Estimates for ideal, clean interfaces

Crystal & Functional & Remark & Work of separation [J/m²] \\
\hline
Fe(110) on BaO(001) (rock salt structure) & ML-predicted r2SCAN+rVV10 & this method failed a lab check: a work of adhesion's change between two substrates & 0.92 \\
Fm$\bar{3}$m Cs$_{2}$SnCl$_{6}$ (111)/P$\bar{4}$2$_{1}$m BaSe$_{3}$ (100) junction & ML-predicted r2SCAN+rVV10 & - & 0.19 \\
Pnma LaLuO$_{3}$ (001)/Pnma CaZrO$_{3}$ (010) junction & ML-predicted r2SCAN+rVV10 & - & 1.64 \\
Pm$\bar{3}$n Mo$_{3}$Si (100)/R$\bar{3}$m PtCoO$_{2}$ (0001) junction & ML-predicted r2SCAN+rVV10 & - & 6.16 \\